Estimated by a model fitted to DFT

Compound; Space group; System; Theory; Remark; Result
monoclinic ZrO2; P21/c; C on Zr's site next to La on Zr's site; ML-predicted hybrid DFT (HSE06); -; binding energy (positive if they attract) (between neutral defects) 1.43 eV
monoclinic HfO2; -; complex formed by a native oxygen interstitial and a lithium interstitial defect; estimated hybrid DFT (HSE06); -; binding energy (positive if they attract) (Fermi level at mid-gap) 0.98 eV
GaAs; -; complex formed by a lithium interstitial defect and an oxygen-for-arsenic substitution; estimated hybrid DFT (HSE06); shallow levels aren't counted; transition level above valence band (+2/0) 0.46 eV
ordered Hf0.5Zr0.5O2; Pc, #7; complex formed by a lithium interstitial defect and a copper interstitial defect, alloy in an ordered configuration; ML-estimated hybrid DFT (HSE06); shallow levels aren't counted; transition level above valence band (+3/+2) 2.11 eV
diamond-cubic C; -; zinc diffusing interstitially, q = 0; ML-DFT (r2SCAN); -; migration barrier 2.4 eV
AlN; -; complex formed by a boron-for-aluminum substitution and an arsenic-for-nitrogen substitution; ML-predicted hybrid DFT (HSE06); -; binding energy (positive if they attract) (As_N(+2) + B_Al(0) → As_N–B_Al(+2)) 1.97 eV
4H-SiC; -; complex formed by a chlorine-for-carbon substitution and an aluminum-for-silicon substitution; ML-predicted hybrid DFT (HSE06); shallow levels aren't counted; transition level above valence band (+2/+1) 2.24 eV
rutile GeO2; P4_2/mnm, #136; complex formed by a copper interstitial defect and a silicon-for-oxygen substitution; estimated hybrid DFT (HSE06); -; binding energy (positive if they attract) (between neutral defects) 2.42 eV